1. NdCu4Y (R3m), (0001) surface: ML-r2SCAN meta-GGA surface energy γ 1.20 J m⁻²
2. Y3AgGeS7 (P63), at 300 K: ML-r2SCAN+rVV10 monoisotopic lattice thermal conductivity 1.73 W m⁻¹ K⁻¹
3. Mo5Si3 on InGaP2(001): ML-r2SCAN meta-GGA interfacial energy 1.12 J m⁻²
4. BaSe2 (C2/c), As on Se's site, in the growth that favours it most: ML-r2SCAN+rVV10 with HSE06 band edges (remark: further charges may be stable) energy of defect formation with the Fermi level at the gap centre 1.69 eV